ML estimates for real and hypothetical materials (not calculations):

| crystal | space group | method | reflectance (λ = 450 nm) [%] |
|---|---|---|---|
| monoclinic Mg6Pd5Sb | No. 10 | ML-DFT-r2SCAN | 58.0 |
| cubic ScPtCoAl | No. 216 | ML-DFT-r2SCAN | 45.7 |
| orthorhombic Ta5WRu6 | No. 71 | ML-DFT-r2SCAN | 57.6 |
| hexagonal Sr4Mn6Cr2Cu5Pd15 | No. 187 | ML-DFT-r2SCAN | 51.8 |